Hf2Ge [I4/mcm, tetragonal] by ML-r2SCAN => ρ(300 K) 23 μΩ·cm
Na2Al2TeS3 [C2, monoclinic], antisite Te on the Al sublattice (Te_{Al}), growth conditions most conducive to defect formation by ML-r2SCAN with HSE06 band edges (remark: further charges may be stable) => defect formation energy at mid-gap 2.4 eV
Lu3GaO [Pm-3m, cubic] by ML-r2SCAN => bulk modulus 98 GPa
Hf2MgZrZn2N6 [P1, triclinic], interstitial N (N_{i}), growth conditions most conducive to defect formation by ML-r2SCAN with HSE06 band edges (remark: further charges may be stable) => defect formation energy at mid-gap 3.5 eV
BaTaF7 [Pa-3, cubic], Ti on the Ta site (Ti_{Ta}), growth conditions most conducive to defect formation by ML-r2SCAN with HSE06 band edges (remark: further charges may be stable) => defect formation energy at mid-gap 0.1 eV
Zr3ZnSi [Pm-3m, cubic] by ML-r2SCAN => bulk modulus 116 GPa
junction between InxGa1−xAs (x = 0.9375) and In0.25Al0.75As0.25Sb0.75 grown on CdTe(001) by ML-HSE06 with spin–orbit coupling (remark: this method failed a lab check) => band offset CBM(In0.25Al0.75As0.25Sb0.75) − CBM(In0.9375Ga0.0625As) 1.3 eV
Tb3ONSe2 [C2/m, monoclinic] by ML-r2SCAN => effective mass of holes 1.2 m_e
Ba2SnSe3F2 [Pnma, orthorhombic], at a temperature of 300 K by ML-r2SCAN+rVV10 => isotopically pure κph 1.9 W/(m K)
ThTe (110) on YTaO4 (010) by ML-r2SCAN+rVV10 (remark: this method failed a lab check) => work of separation 1.1 J/m^2
B8O [R3m] by ML-r2SCAN => high-frequency dielectric constant ε∞ (r2SCAN) 6.3
glassy Ge34.9O56N9.1 by ML-HSE06 (remark: a learned potential made the glass) => predicted band gap (tail states included) 3.8 eV
AgMg (110)/LaOBr (001) interface by ML-r2SCAN+rVV10 with HSE06 band edges => electron barrier height 1.2 eV
Fe (110)/CaMoO4 (112) interface by ML-r2SCAN+rVV10 with HSE06 band edges => electron barrier height 0.6 eV
Na2PS2N [Cmc21] by ML-r2SCAN (remark: without LO-TO splitting) => top zone-centre optical mode 1133 cm^-1
ReTe12Ir2Pt9 [Pm, monoclinic] by ML-r2SCAN => formation energy from the elements -0.3 eV per atom
Ba3Y3Cr3Sn13Pt18 [P4/mmm, tetragonal] by ML-r2SCAN => formation energy from the elements -0.7 eV per atom
tantalum nitride [Fm-3m, cubic], neutral N-site vacancy (V_{N}), N-rich conditions by ML-r2SCAN => defect formation energy 0.9 eV
AuGe3 [Pnma] by ML-r2SCAN => plasma frequency 4.4 eV
Sc6Ti2H15 [Imm2, orthorhombic], (101) facet by ML-r2SCAN => surface formation energy 1.2 J/m^2
glassy Ta-Ga-B-O (cation ratio Ta:Ga:B = 43:41:16) by ML-r2SCAN+rVV10 (remark: a learned potential made the glass) => density ρ 5.9 g cm⁻³
B2 ScPd by ML-r2SCAN => bulk modulus 122 GPa
LiSi2B [P42/nmc, tetragonal] by ML-HSE06+D3 => formation energy from the elements -0.2 eV per atom
Pb(111) on W2C(101) (ζ-Fe2N structure) by ML-r2SCAN+rVV10 (remark: this method failed a lab check) => work of separation 2.0 J/m^2
film of Nb5Si3 on c-BN (001) by ML-r2SCAN with HSE06 band edges (remark: this method failed a lab check) => electron barrier height 3.2 eV
Nb4Zn3 [P6/mmm], (21-31) surface by ML-BEEF-vdW, on RPBE's structures => OH adsorption energy (BEEF-vdW) -1.7 eV
film of Hf2Si on CdTe (001) by ML-r2SCAN with HSE06 band edges (remark: this method failed a lab check) => electron barrier height 0.4 eV
Sc3Pd2Ge3 [Cmcm, orthorhombic] by ML-r2SCAN => elastic shear modulus 57 GPa
DyPtFe [F-43m], (110) surface by ML-r2SCAN => work function φ 3.4 eV
SrLaNb4Cu12 [C2/m, monoclinic] by ML-HSE06 => predicted electronic band gap 0.0 eV
film of V3Sn on 4H-SiC (0001) by ML-r2SCAN => interfacial energy 1.6 J/m^2
triphylite (LFP), at a temperature of 300 K by ML-r2SCAN+U => isotopically pure κph 3.0 W/(m K)